Estimated by a model fitted to DFT

crystal & case & functional & pair binding energy at total charge -3 [eV] \\
\hline
ferroelectric orthorhombic HfO2 & vacant hafnium site beside lutetium substituting for hafnium & ML-estimated HSE06 & -0.08 \\